## Mg2Cu3 (Cmce), (010) surface
ML-r²SCAN results
E_vac − E_F: 3.82 eV

## F6 Hf1 Ni1 (C2/m)
ML-r2SCAN+U+rVV10 results
valence-band hole effective mass: 14.6 m_0

## YPt3 on top of O-terminated diamond(001)
ML-r2SCAN with HSE06 band edges results
remark: this method failed a lab check
n-SBH: 3.81 eV

## interface of In0.5Ga0.5Sb with In0.25Al0.75Sb, (110) orientation, at the in-plane lattice constant of GaSb
ML-HSE06+SOC results
remark: this method failed a lab check
barrier height for holes going from In0.5Ga0.5Sb to In0.25Al0.75Sb: 0.39 eV

## VInF6 (R-3), (10-11) surface
ML-r²SCAN results
surface energy per unit area: 0.75 J/m2

## MgNiVO(PO4)2 (Pnma)
ML-r2SCAN+U results
electron effective mass: 11.2 m_0

## glassy MgYAlON (23.5 at.% Mg, 18.7 at.% Y, 5.8 at.% Al, 35.9 at.% O and 16.1 at.% N)
ML-HSE results
remark: a learned potential made the glass
predicted electronic band gap taking tail states into account: 3.27 eV

## Be3 Rh3 Sr3 W1 Zn6 (C2/m)
ML-r²SCAN results
predicted band gap: 0.00 eV